# Estimates from a network trained on simulations for materials that may not exist (not first-principles results)

| Formula | Symmetry | Theory | Bulk modulus B [GPa] |
|---|---|---|---|
| Pd$_{3}$Pt$_{4}$In | No. 139 | ML-DFT (r2SCAN) | 212 |